triclinic Li2CrV(P2O7)2 (space group P1) by ML-r2SCAN+U -> hole effective mass 15.3 mₑ